Neural-network predictions for possibly hypothetical materials (not calculations).

With ML-DFT-r2SCAN, we obtain for the CdSe(101̄0)–ScRh₃ interface a specific interfacial energy of 0.08 J m-2.
Calculations on the Ge(111)–ScNi₂Ga interface with ML-DFT-r2SCAN yield a specific interfacial energy of -0.05 J m-2.
With ML-DFT-r2SCAN, we obtain for the CdSe(101̄0)–PtGe interface a specific interfacial energy of 0.87 J m-2.
Calculations on the ZnS(110)–PdCoO₂ interface with ML-DFT-r2SCAN yield a specific interfacial energy of -0.70 J m-2.
With ML-DFT-r2SCAN, we obtain for the In₂AsP(001)–Sr₅Si₃ interface a specific interfacial energy of -1.08 J m-2.
With ML-DFT-r2SCAN, we obtain for the GaN(0001)–ZrB₂ interface a specific interfacial energy of 0.37 J m-2.
With ML-DFT-r2SCAN, we obtain for the InGaP₂(001)–MgAg interface a specific interfacial energy of 0.29 J m-2.
Calculations on the AlN(0001̄)–Co interface with ML-DFT-r2SCAN yield a specific interfacial energy of 3.29 J m-2.
With ML-DFT-r2SCAN, we obtain for the ZnO(0001)–PdAs₂ interface a specific interfacial energy of 1.47 J m-2.
With ML-DFT-r2SCAN, we obtain for the AlAs(001)–ZrAs interface a specific interfacial energy of 1.00 J m-2.
Calculations on NbPtSi on AlSb(001) with ML-DFT-r2SCAN yield a specific interfacial energy of 0.90 J m-2.
Calculations on the Ga₂AsP(001)–PtSn interface with ML-DFT-r2SCAN yield a specific interfacial energy of 0.89 J m-2.
Calculations on the Cd₂SeTe(001)–NbGe₂ interface with ML-DFT-r2SCAN yield a specific interfacial energy of 1.13 J m-2.
Calculations on the GaN(0001̄)–GdSi₂ interface with ML-DFT-r2SCAN yield a specific interfacial energy of 0.23 J m-2.
With ML-DFT-r2SCAN, we obtain for the 4H-SiC(0001)–PdBi₂ interface a specific interfacial energy of 1.45 J m-2.
Calculations on the 3C-SiC(110)–RhO₂ interface with ML-DFT-r2SCAN yield a specific interfacial energy of -4.70 J m-2.
Calculations on the CdS(0001̄)–LaC₂ interface with ML-DFT-r2SCAN yield a specific interfacial energy of -1.71 J m-2.
Calculations on the AlGaSb₂(001)–AgZn interface with ML-DFT-r2SCAN yield a specific interfacial energy of 0.61 J m-2.
With ML-DFT-r2SCAN, we obtain for TaRh3 on Si(110), with segregated Pd a specific interfacial energy of -0.66 J m-2.
With ML-DFT-r2SCAN, we obtain for the 3C-SiC(001)–TiZn₂ interface a specific interfacial energy of 1.74 J m-2.
With ML-DFT-r2SCAN, we obtain for the ZnSe(110)–Zr₂Cu interface a specific interfacial energy of -0.45 J m-2.
With ML-DFT-r2SCAN, we obtain for the CdTe(110)–CaGe₂ interface a specific interfacial energy of -0.71 J m-2.
Calculations on the Si(111)–V₃B₂ interface, with P segregated at the interface with ML-DFT-r2SCAN yield a specific interfacial energy of 1.05 J m-2.
Calculations on Ti4P3 on AlSb(001) with ML-DFT-r2SCAN yield a specific interfacial energy of 1.15 J m-2.
With ML-DFT-r2SCAN, we obtain for the 4H-SiC(0001̄)–YZn₁₂ interface a specific interfacial energy of 1.86 J m-2.
Calculations on the Si(111)–Yb₃Ge₅ interface with ML-DFT-r2SCAN yield a specific interfacial energy of 0.39 J m-2.
With ML-DFT-r2SCAN, we obtain for Sn4As3 on ZnO(10-10) a specific interfacial energy of 0.83 J m-2.
With ML-DFT-r2SCAN, we obtain for the Ge(001)–Ta₃Au interface a specific interfacial energy of 0.81 J m-2.
With ML-DFT-r2SCAN, we obtain for the BP(110)–Co₂P interface a specific interfacial energy of 1.88 J m-2.
Calculations on the ZnO(0001)–PdIn interface with ML-DFT-r2SCAN yield a specific interfacial energy of 1.15 J m-2.
With ML-DFT-r2SCAN, we obtain for Mo3Ga on GaAs(001) a specific interfacial energy of 1.48 J m-2.
With ML-DFT-r2SCAN, we obtain for VGe2 on AlSb(001) a specific interfacial energy of 1.16 J m-2.